Estimated by a model fitted to DFT

Compound & Method & Ideal work of separation [J m-2] \\
\hline
hexagonal ruthenium(10-11) on a B2 ErMg(100) substrate & ML-r2SCAN+rVV10 & 3.9 \\